B2CaGe2O8(1 0 0) slab (Pnma)
functional: ML-DFT-r2SCAN
VBM depth below vacuum: 7.25 eV